Estimates, from a fitted model

For each compound: ML-estimated energy gap [eV]; ML-estimated bulk modulus [GPa]; ML-estimated heat of formation [eV/atom]; ML-estimated rigidity modulus [GPa]; ML-estimated Debye temperature [kelvin]
SrW0.6Se0.4O4: 4.1 74 -2.46 35.1 328
AgGa0.18In0.82Se2 [I-42d]: 1.4 46.1 -0.47 14.3 174
LiNb0.61Ta0.39O3: 4.0 126 -2.86 71 512
Ge6O [P-31m]: 0.8 64 -0.29 37.8 305
IrYb3O7: 1.2 159 -2.77 64 363
Li9Se3P: 2.9 34.3 -1.24 31.3 441
B7O5F11: 9.9 10.6 -2.87 10.9 289
Na5GeP3: 1.6 29.7 -0.51 16.8 324
Sn0.96In0.04O2: 3.9 209 -1.99 97 539
Ta2Ag3SbS11: 1.6 29.4 -0.51 13.1 186
Gd2CuS4O12: 3.3 48.3 -2.07 24.7 332
cubic IrCs2Br6 [Fm-3m]: 1.4 12.2 -1.19 5.6 106
CuHgAsS3 [Cc]: 1.5 44.9 -0.24 19.0 206
CaKNO3F: 4.4 38.1 -2.00 18.1 344
GaBi2O4Cl: 2.7 73 -1.59 36.7 290
DyMnSe3: 0.9 64 -1.41 29.7 231